Machine-learning estimates, not calculations

| Compound | Theory | Remark | Result |
|---|---|---|---|
| Cmcm ZrSi2(010) on I41/amd Mg2NF(001) | ML-predicted r²SCAN+rVV10 | this method failed a lab check: work of separation | work of separation (WoS) 1.35 J m⁻² |
| P212121 BeO2H2(001) on R-3m RbNdSe2(10-14) | ML-predicted r²SCAN+rVV10 | - | work of separation (WoS) 0.66 J m⁻² |
| Pm-3m Ti3InN(100) on P4/nmm SrTiN2(001) | ML-predicted r²SCAN+rVV10 | this method failed a lab check: work of separation | work of separation (WoS) 1.53 J m⁻² |
| interface between Y(0001) and SrMoO4(001) | ML-predicted r²SCAN+rVV10 | this method failed a lab check: a work of adhesion's change between two substrates | interfacial cleavage energy 2.07 J m⁻² |
| P4/mmm MnPd(001) on I4/mcm Cr5B3(001) | ML-predicted r²SCAN+rVV10 | - | work of separation (WoS) 5.82 J m⁻² |
| Sr2PdO3(001)/AlAs(110) | ML-predicted r²SCAN+rVV10 | - | work of separation (WoS) 0.92 J m⁻² |
| Mo3Si(110)/SrSn(010) | ML-predicted r²SCAN+rVV10 | - | work of separation (WoS) 1.81 J m⁻² |
| RhTe(10-11)/GaP(110) | ML-predicted r²SCAN+rVV10 | this method failed a lab check: work of separation | work of separation (WoS) 1.36 J m⁻² |
| ScNiSb(110)/PbSe(110) | ML-predicted r²SCAN+rVV10 | - | work of separation (WoS) 1.95 J m⁻² |
| ZrSiSe(001)/β-W(111) | ML-predicted r²SCAN+rVV10 | - | work of separation (WoS) 2.01 J m⁻² |
| interface between Al(001) and brookite-type TiO2(110) | ML-predicted r²SCAN+rVV10 | this method failed a lab check: a work of adhesion's change between two substrates | interfacial cleavage energy 1.14 J m⁻² |
| Im-3m Ta(100) on R-3m RbNdSe2(10-14) | ML-predicted r²SCAN+rVV10 | this method failed a lab check: work of separation | work of separation (WoS) 1.35 J m⁻² |
| Pm-3m LaCd(111) on P63/mmc TaS2(0001) | ML-predicted r²SCAN+rVV10 | - | work of separation (WoS) 2.21 J m⁻² |
| K2PtS2(011)/AlInN2(100) [wurtzite (11-20)] | ML-predicted r²SCAN+rVV10 | - | work of separation (WoS) 0.66 J m⁻² |
| ZrB2(10-11)/BaAg2(011) | ML-predicted r²SCAN+rVV10 | - | work of separation (WoS) 1.74 J m⁻² |
| P4/nmm Ta2Se(001) on I4/mcm Mo5Si3(110) | ML-predicted r²SCAN+rVV10 | - | work of separation (WoS) 1.29 J m⁻² |